Learned estimates of DFT results for real and hypothetical materials:

ML-r²SCAN+rVV10 gives Al4Ga4Si3SnTe4 (space group #9) a predicted E_gap of 0.89 eV.
ML-DFT-r2SCAN predicts that Hg5As5Rh6Au2 (space group #14) has a predicted E_gap of 0.00 eV.